# Machine-learning estimates for materials that may not exist

formula	space group	system	method	remark	result
InxAl1−xAs (x = 0.1875)/GaxAl1−xP (x = 0.25) heterojunction, pseudomorphic on In0.25Ga0.75As(001)	-	-	ML-HSE06+SOC	this method failed a lab check	hole barrier from the first layer into the second 0.17 eV
HfTa7V7MoO40	Cm	-	ML-r2SCANh	-	formation energy -2.84 eV/atom
AlTi4Se8	F-43m	(Al_Ti + Ti_Al) defect complex, charge: 0	ML-r²SCAN	-	energy to exchange two nearby atoms 1.15 eV
HfPtGe	F-43m	(110) surface	ML-r2SCAN+rVV10	-	ionization energy 4.17 eV
Sc3FeCu2	P-3m1	-	ML-r²SCAN	-	phonon-limited resistivity at 300 K 28.9 μΩ cm
PtSe2	R-3m	Nd on Pt's site	ML-r2SCAN+rVV10 with HSE06 band edges	further charges may be stable; 4f levels left out	transition level above valence band (0/-1) 0.10 eV
Cs10Sn6Po4Ge4Te6S5	P-1	-	ML-r2SCAN+rVV10	-	hole mass 2.40 m_e
NaRh5In4	C2/m	-	ML-r²SCAN	-	shear modulus 65 GPa
RbY6ScHg3Se14	P-1	temperature: 300	ML-r²SCAN	-	mean lattice thermal conductivity with one isotope of each element at 300 K by the Boltzmann equation in r2SCAN 0.68 W/(m K)
In2Te2Se(110)	Imm2	-	ML-r²SCAN	-	adsorption energy of H by r2SCAN 0.45 eV
Ti2NiAs(011)	P2_1/m	-	ML-r²SCAN	-	surface energy 1.81 J/m2
LiNi2ReN4	Cmcm	-	ML-r²SCAN	-	mean electron effective mass 1.11 m_e